Estimated by a model fitted to DFT

With ML-r2SCAN+rVV10, we obtain for Pbcn Mo2C(010) grown on R-3 Mo3Te4(01-12) a separation work of 1.9 J m-2. With ML-r2SCAN+rVV10, we obtain for P21 HfZrO4(001) [ferroelectric hafnia (100)] grown on Fm-3m Rb2TeCl6(100) a separation work of 0.4 J m-2. With ML-r2SCAN+rVV10, we obtain for Pm-3m RuAl(100) on I-4 ZnIn2Te4(001) (remark: this method failed a lab check: work of separation) a separation work of 3.6 J m-2. Calculations on Pnma SrY2O4(001) grown on F-43m CuI(110) with ML-r2SCAN+rVV10 yield a separation work of 0.5 J m-2. Calculations on Pm-3m NbIr3(100) grown on Fm-3m YP(100) with ML-r2SCAN+rVV10 yield a separation work of 3.9 J m-2. With ML-r2SCAN+rVV10, we obtain for R-3m LiPb(10-11) grown on Fm-3m Rh(111) a separation work of 2.6 J m-2. With ML-r2SCAN+rVV10, we obtain for P63/mcm Sc5Si3(0001) on P63/mmc BaAgP(0001) (remark: this method failed a lab check: work of separation) a separation work of 1.7 J m-2. Calculations on P4/mmm TiAlN2(001) [rock salt (100)] on Pm-3m ScPt3(111) with ML-r2SCAN+rVV10 yield a separation work of 3.2 J m-2. With ML-r2SCAN+rVV10, we obtain for P63mc InN(11-20) grown on Pm-3m KMnF3(100) a separation work of 1.8 J m-2. With ML-r2SCAN+rVV10, we obtain for Cmcm ZrSi2(001) grown on P63/mmc Sr(0001) a separation work of 1.6 J m-2. With ML-r2SCAN+rVV10, we obtain for Pm-3m TiRe(110) grown on P6/mmm LaGa2(0001) a separation work of 3.7 J m-2. With ML-r2SCAN+rVV10, we obtain for P-3m1 ZrTe2(0001) grown on Fm-3m Li2Te(111) (remark: this method failed a lab check: work of separation) a separation work of 0.3 J m-2. With ML-r2SCAN+rVV10, we obtain for I41/amd Sn(110) grown on Pna21 ZnGeN2(100) (remark: this method failed a lab check: work of separation) a separation work of 1.5 J m-2. With ML-r2SCAN+rVV10, we obtain for P63/mcm Ti5Si3(0001) grown on R-3m PdCoO2(0001) a separation work of 5.7 J m-2. Calculations on C2/m Ni3Sn4(20-1) on Immm V3B4(110) with ML-r2SCAN+rVV10 yield a separation work of 3.2 J m-2. Calculations on Pnma Pt2Ge3(100) grown on Pbam Y4C5(100) with ML-r2SCAN+rVV10 yield a separation work of 2.1 J m-2. Calculations on Cu(001) on Ga-ended Ti2GaC(0001) (211 MAX structure) with ML-r2SCAN+rVV10 (remark: this method has passed no lab check, and failed one on pairs that react) yield an ideal work of separation (W_sep) of 3.2 J m-2. Calculations on P4/nmm NdOCl(001) grown on P-4m2 InGaP2(001) [zincblende (100)] with ML-r2SCAN+rVV10 yield a separation work of 0.5 J m-2. With ML-r2SCAN+rVV10, we obtain for P63/mmc C(0001) on Pm-3m LaSn3(111) a separation work of 0.4 J m-2. Calculations on Fm-3m TiC(100) on R-3m SrNiF6(10-10) with ML-r2SCAN+rVV10 (remark: this method failed a lab check: work of separation) yield a separation work of 1.6 J m-2. Calculations on I4/mmm Pt2Si(100) grown on F-43m CuI(100) with ML-r2SCAN+rVV10 (remark: this method failed a lab check: work of separation) yield a separation work of 1.1 J m-2. With ML-r2SCAN+rVV10, we obtain for P4/nmm CaHBr(001) grown on Pnma LaFeO3(100) a separation work of 0.3 J m-2. With ML-r2SCAN+rVV10, we obtain for Fm-3m ZrN(100) grown on P6/mmm ThIr5(0001) a separation work of 3.9 J m-2. With ML-r2SCAN+rVV10, we obtain for Fm-3m Pt(111) grown on I4/mcm Nb5Ge3(110) a separation work of 5.3 J m-2.